Estimates from a network trained on simulations for real and hypothetical materials (not first-principles results).

ML-HSE06 + spin-orbit coupling gives Si0.25Ge0.75/ZnS0.375Se0.625 on Ge(001) (remark: this method failed a lab check) a hole barrier from the first layer into the second of 1.41 eV.
ML-HSE06 + spin-orbit coupling gives the interface of InP with AlSb on GaSb(001) (remark: this method failed a lab check) a hole barrier from the first layer into the second of -0.45 eV.
ML-HSE06 + spin-orbit coupling predicts that In0.375Ga0.625As0.875Sb0.125/In0.6875Al0.3125As0.6875P0.3125 on InP(001) (remark: this method failed a lab check) has a hole barrier from the first layer into the second of 0.42 eV.
ML-HSE06 + spin-orbit coupling predicts that the interface of Al0.5Ga0.5As with Zn0.5625Cd0.3125Mg0.125Se0.375Te0.625 on InP(001) (remark: this method failed a lab check) has a hole barrier from the first layer into the second of 0.11 eV.